compound & space group & case & method & remark & result \\
\hline
Pu3Bi3As4O18 & P1 & (100) surface & ML-r2SCAN+U+rVV10 & - & VBM depth below vacuum 4.87 eV \\
Li in Mo at 700 K & - & - & ML-r²SCAN & - & ΔG$_{seg}$ (bulk → GB) -0.57 eV \\
Y2Pt5Be2Sb & P4/mbm & - & ML-r²SCAN & - & unscreened plasma frequency 3.95 eV \\
GaN–a-La$_{0.5}$Sm$_{0.5}$O$_{1.09}$N$_{0.27}$ interface & - & - & ML-r2SCAN with hybrid band edges & a learned potential made the glass; this method failed a lab check; 4f levels left out & electron barrier height 0.86 eV \\